Calculated results with some random noise added

Q: What does approximate DFT-HSE06 give for Al on Hf's site next to In on Hf's site in monoclinic HfO2 in P21/c (remark: the host may rearrange around Al_Hf–In_Hf(+1); a lower state of Al_Hf–In_Hf(+1) may be missing; the host may rearrange around Al_Hf(+1); the host may rearrange around In_Hf(+1))?
A: The E_bind for Fermi level at the host's own trapped hole's level (> 0 is attractive) is 1.24 eV.

Task: estimate the approximate DFT-HSE06 result for the Zn–Mg complex (Zn_Ga–Mg_Zn) in indium gallium zinc oxide (InGaZnO4) in P2/m (ordered arrangement of the alloy atoms).
Answer: E_bind for neutral defects (> 0 is attractive) -0.11 eV

Task: estimate the approximate DFT-HSE06 result for N on Ge's site next to interstitial H in diamond-cubic Ge in Fd-3m (remark: N_Ge–H_i(-1) may not be converged).
Answer: E_bind for N_Ge⁰ + H_i¹⁻ ⇌ (N_Ge–H_i)¹⁻ (> 0 is attractive) 2.18 eV

Q: What does approximate DFT-HSE06 give for the vacancy–Ga complex (V_Al–Ga_Al) in wurtzite aluminium nitride in P63mc (remark: Ga_Al–v_Al can rearrange into a lower defect; v_Al can rearrange into a lower defect)?
A: The E_bind for neutral defects (> 0 is attractive) is 0.6 eV.

Q: What does approximate DFT-HSE06 give for the F–C complex (F_i–C_Ga) in wurtzite gallium mononitride in P63mc (remark: C_Ga–F_i can rearrange into a lower defect; F_i can rearrange into a lower defect)?
A: The E_bind for C_Ga¹⁺ + F_i⁰ ⇌ (C_Ga–F_i)¹⁺ (> 0 is attractive) is 1.65 eV.

Q: What does approximate DFT-HSE06 give for the H–vacancy complex (H_i–V_O) in hafnium(IV) silicate (HfSiO4) in I41/amd?
A: The E_bind for V_O²⁻ + H_i¹⁻ ⇌ (V_O–H_i)³⁻ (> 0 is attractive) is 0.45 eV.

Q: What does approximate DFT-HSE06 give for S on O's site next to a vacancy of Si in alpha-quartz SiO2 in P3221?
A: The E_bind for S_O⁰ + V_Si⁰ ⇌ (S_O–V_Si)⁰ (> 0 is attractive) is 6.92 eV.

Q: What does approximate DFT-HSE06 give for Hf on Ge's site next to a vacancy of O in alpha-quartz GeO2 in P3121?
A: The E_bind for Fermi level at the host's own trapped hole's level (> 0 is attractive) is 0.65 eV.

Task: estimate the approximate DFT-HSE06 result for Cu on Zn's site next to S on O's site in wurtzite ZnO in P63mc (remark: Cu_Zn–S_O can rearrange into a lower defect).
Answer: E_bind for Cu_Zn¹⁺ + S_O⁰ + h⁺ ⇌ (Cu_Zn–S_O)²⁺ (> 0 is attractive) 0.89 eV

Task: estimate the approximate DFT-HSE06 result for the vacancy–Ti complex (V_O–Ti_Mg) in rock-salt magnesium monoxide.
Answer: E_bind for EF = Ev + Eg/2 (> 0 is attractive) -0.02 eV

Q: What does approximate DFT-HSE06 give for the vacancy–Ga complex (V_Al–Ga_Al) in α-aluminum(III) oxide (remark: Ga_Al–v_Al(+2) can rearrange into a lower defect; Ga_Al–v_Al can rearrange into a lower defect; v_Al(+2) can rearrange into a lower defect; the host may rearrange around v_Al(+2); v_Al can rearrange into a lower defect)?
A: The E_bind for Ga_Al⁰ + V_Al²⁺ ⇌ (Ga_Al–V_Al)²⁺ (> 0 is attractive) is 0.34 eV.

Q: What does approximate DFT-HSE06 give for the Y–C complex (Y_Zr–C_O) in hafnium zirconate (HfZrO4) in Pc (ordered arrangement of the alloy atoms)?
A: The E_bind for C_O²⁻ + Y_Zr¹⁻ ⇌ (C_O–Y_Zr)³⁻ (> 0 is attractive) is -0.9 eV.